Estimates from a network trained on simulations for possibly hypothetical materials (not calculations).

When Mg_i diffusion in magnesium metal (space group Fm-3m) (path: the easiest) is calculated with ML-r²SCAN on a learned potential's paths, the diffusion barrier is 0.01 eV. We ran ML-r2SCAN on ZnCdGe2AsP3 (space group P1) and found that its ΔHf is -0.20 eV atom⁻¹. We ran ML-r2SCAN on a neutral N vacancy in Ca3Ti4FeN8 (space group Imma) (N-rich) and found that its defect formation energy is 0.85 eV. When amorphous Ba57As19Hf20In4 oxide is calculated with ML-r²SCAN+rVV10 (remark: a learned potential made the glass), the per-atom formation energy is -2.98 eV atom⁻¹.